Machine-learning estimates for real and hypothetical materials.

When W₈H₁₂HgN₂S₂ [#15] is calculated with ML-HSE06, the estimated Eg^SOC is 0.89 eV.
When NiAu2In [P4mm] is calculated with ML-r2SCAN, the estimated Eg^SOC is 0.00 eV.
When Ca₂Mg₂P₆SN₁₂ [#15] is calculated with ML-HSE06, the estimated Eg^SOC is 5.31 eV.
We ran ML-HSE06+D3 on B₃₂SbN₃₁ [#44] and found that its estimated Eg^SOC is 2.69 eV.